Predictions of a model fitted to DFT for real and hypothetical materials

ML-r²SCAN with hybrid band edges predicts that the a-BeSnO3/GaN heterojunction (remark: a learned potential made the glass; this method failed a lab check) has a conduction-band offset ΔEc (BeSnO3 relative to GaN) of -0.22 eV.
ML-r²SCAN with hybrid band edges gives amorphous Zr0.8Mg0.2O1.8 on GaN (remark: a learned potential made the glass; this method failed a lab check) a conduction-band offset ΔEc (Zr0.8Mg0.2O1.8 relative to GaN) of 1.46 eV.
ML-r²SCAN with hybrid band edges predicts that amorphous Nb0.6N0.4O2.5 on 4H-SiC (remark: a learned potential made the glass; this method failed a lab check) has a conduction-band offset ΔEc (Nb0.6N0.4O2.5 relative to 4H-SiC) of 0.10 eV.
ML-r²SCAN with hybrid band edges predicts that the a-Ga0.6Al0.4O1.29N0.14/4H-SiC heterojunction (remark: a learned potential made the glass; this method failed a lab check) has a conduction-band offset ΔEc (Ga0.6Al0.4O1.29N0.14 relative to 4H-SiC) of -0.53 eV.
ML-r²SCAN with hybrid band edges gives the a-Hf0.7Zr0.3O1.45N0.36/4H-SiC heterojunction (remark: a learned potential made the glass; this method failed a lab check) a conduction-band offset ΔEc (Hf0.7Zr0.3O1.45N0.36 relative to 4H-SiC) of 0.18 eV.
ML-r²SCAN with hybrid band edges gives the a-Ti0.6La0.4O1.31N0.33/GaN heterojunction (remark: a learned potential made the glass; this method failed a lab check) a conduction-band offset ΔEc (Ti0.6La0.4O1.31N0.33 relative to GaN) of 0.86 eV.
ML-r²SCAN with hybrid band edges predicts that the a-Pr0.9Sc0.1O1.5/GaN heterojunction (remark: a learned potential made the glass; this method failed a lab check; 4f levels left out) has a conduction-band offset ΔEc (Pr0.9Sc0.1O1.5 relative to GaN) of 1.46 eV.
ML-r²SCAN with hybrid band edges predicts that the a-Ge0.5Nb0.5O1.37N0.59/SiGe heterojunction (remark: a learned potential made the glass; this method failed a lab check) has a conduction-band offset ΔEc (Ge0.5Nb0.5O1.37N0.59 relative to SiGe) of 0.47 eV.